Every entry in this file is a machine-learned estimate of what the listed functional would return, not a calculated or measured result. Some random noise has been added.

With surrogate r2SCAN, the interfacial dopant segregation energy for the Ta/Si(110) interface with As substituting for Si (remark: an idealized interface) is about -1.1 eV.
The predicted pairing energy (isolated neutral defects minus neutral pair, positive if bound) for a pair of adjacent defects in rhombohedral LaAlO3 comprising the O vacancy and the Ba_La substitutional defect, using surrogate HSE06, is about 4.3 eV.
Modelling rutile GeO2 containing interstitial Mn and a single O interstitial as nearest neighbours with surrogate HSE06, one finds that the neutral complex binding energy is 2.1 eV.
The surrogate r2SCAN value of the relaxed adhesion energy (work per area to split the interface, minimized over which surface keeps the impurity) for the interface between Nb(110) and polar orthorhombic hafnia-type ZrO2(210) containing 2/3 ML of B (remark: not checked against measurements) is 1.7 J/m².
Entry for Sb at a site normally held by Si as a nearest neighbour of an interstitial Ta atom in SiGe: surrogate HSE06 neutral-pair binding energy (positive when the pair is more stable than its separate neutral parts) = 0.1 eV.
Modelling a defect pair in rhombohedral LaAlO3 with interstitial N next to the H interstitial with surrogate HSE06, one finds that the pair binding energy (energy of the isolated neutral defects minus that of the neutral pair) is 4.4 eV.
Turning to an interface between Ni3Si and SiGe(001) containing Ag at an interstitial site (remark: an idealized interface), the surrogate r2SCAN segregation energy (dopant energy at the best interface site minus that inside the semiconductor) amounts to about -2.54 eV.
For a system consisting of As substituting for Si at the interface of Si(110) with an overlayer of ErBi (relaxed from COD 1539423) (remark: an idealized interface), the surrogate r2SCAN segregation energy (best interface site versus semiconductor bulk, negative values favour pile-up) is -1.6 eV.
